Approximate values: calculated results with some random noise added.

At the approximate DFT-HSE06 level, the binding energy (positive if they attract) (between neutral defects) for a complex of Na substituting for Zn and an O vacancy defect in zincite (ZnO) (remark: a level of Na_Zn may be missing) is about 2.12 eV.
Question: For Sb substituting for As or P at the In$_{0.5}$Al$_{0.5}$As/InP(001) interface (impurity sheet density 1.43×10¹⁴ cm⁻²), what is the segregation energy (from the interior of InP) in approximate DFT-HSE06? Answer: about -0.03 eV.
For the Al$_{0.75}$Ga$_{0.25}$As$_{0.8125}$Sb$_{0.1875}$/In$_{0.1875}$Al$_{0.8125}$As interface on a (001) InP substrate, approximate HSE06 + spin-orbit coupling gives the electron barrier from the first layer into the second as about 0.0 eV.
The approximate DFT-r2SCAN number for the segregation energy (from the interior of Ge) of sulfur replacing germanium or silicon at the interface between the Ge layer and the Si$_{0.25}$Ge$_{0.75}$(001) substrate (impurity sheet density 0.79×10¹⁴ cm⁻²) (remark: the alloy is an ordered stand-in) is about -0.10 eV.
The short answer is that the approximate DFT-r2SCAN vacancy formation energy for Cr migration by the vacancy mechanism in Cu (Fm-3m, fcc, on Cu's site, paired with a vacancy of Cu) is 0.7 eV.
Modelling AlGaAs$_{2}$(100) [P$\bar{4}$m2] [zincblende (110)] on top of BaMg$_{2}$Bi$_{2}$(10$\bar{1}$1) [P$\bar{3}$m1] with approximate r2SCAN+rVV10 with HSE06 band edges, one finds that the conduction offset (film less substrate) is about -0.25 eV.
Entry for GeS on PtSTe (remark: this method failed a lab check: barrier for holes): approximate r2SCAN+rVV10 with HSE06 band edges hole barrier from the lower sheet into the upper = 0.3 eV.
For the upper bound on the migration barrier (in all three dimensions) for the Mo–vacancy pair moving on the Ta sublattice in WC-type TaN, the approximate DFT-r2SCAN value is about 3.6 eV.
In the approximate DFT-HSE06 description of Mn substituting for Al or Ga at the Al$_{0.5}$Ga$_{0.5}$As/GaAs(001) interface (impurity sheet density 1.56×10¹⁴ cm⁻²), the segregation energy (from the interior of GaAs) is 0.05 eV.
We consider aluminum replacing germanium or silicon at the interface between the Ge layer and the Si$_{0.25}$Ge$_{0.75}$(001) substrate (impurity sheet density 1.59×10¹⁴ cm⁻²) (remark: the alloy is an ordered stand-in), for which the approximate DFT-HSE06 segregation energy (from the interior of Si0.25Ge0.75) is about -0.18 eV.
If approximate DFT-r2SCAN is used for Cu as an interstitial at the interface of In0.5Al0.5P on In0.5Ga0.5P(001) (1.55×10¹⁴ per cm²), the resulting partition energy (inside In0.5Al0.5P less inside In0.5Ga0.5P) is about -0.2 eV.
Approximate DFT-r2SCAN segregation energy (from the interior of In0.5Ga0.5P) for S replacing P at the interface between In$_{0.5}$Al$_{0.5}$P and the In$_{0.5}$Ga$_{0.5}$P(001) substrate (impurity sheet density 1.55×10¹⁴ cm⁻²): -0.01 eV.
Turning to a complex of Al substituting for Hf and Ga substituting for Hf in ZrHfO$_{4}$ (Pc, monoclinic, ordered alloy), the approximate DFT-r2SCAN binding energy (positive if they attract) (Al_Hf(-1) + Ga_Hf(-1) → Al_Hf–Ga_Hf(-2)) amounts to about 0.3 eV.
Evaluating the binding energy (positive if they attract) (B_Si(-1) + Sn_Si(0) → B_Si–Sn_Si(-1)) for a complex of a substitutional B atom and a substitutional Sn atom in diamond cubic Si with approximate DFT-HSE06 gives 0.0 eV.
Note on Fm-3m KF(100) on P4/nmm SrTiN2(001): valence offset (film less substrate) with approximate r2SCAN+rVV10 with HSE06 band edges is about -6.4 eV.
Q: What is the approximate DFT-r2SCAN shift of the band offsets (In0.5Ga0.5As less InP) for Bi in place of As or P at the interface of In0.5Ga0.5As on InP(001) (1.43×10¹⁴ per cm²)? A: about -0.02 eV.
In the case of the La$_{0.5}$Bi$_{0.5}$Sc$_{0.5}$In$_{0.5}$O$_{3}$/KNbO$_{3}$ interface on a (001) PbHf$_{0.75}$Sn$_{0.25}$O$_{3}$ substrate (remark: this method failed a lab check: barrier for electrons), the electron barrier from the first layer into the second from approximate dielectric-dependent hybrid + spin-orbit coupling is -1.76 eV.
